ML-r2SCAN+rVV10 gives YSi14H18N4O10 (space group P3) a mean electron effective mass of 3.0 electron masses.
ML-r²SCAN gives ZrNbAl (space group Amm2) a plasma frequency of 2.40 eV.